- Ni2Nb3 in I4/mmm: ML-PBEsol predicted VBM–CBM gap 0.0 eV
- Ca$_4$PdZn$_3$ in P4/mmm: ML-r2SCAN predicted VBM–CBM gap 0.0 eV
- Sc4Mg3Ir3 in P21/m: ML-r2SCAN predicted VBM–CBM gap 0.0 eV
- Sc$_4$Mg$_5$In in C2/m: ML-r2SCAN predicted VBM–CBM gap 0.0 eV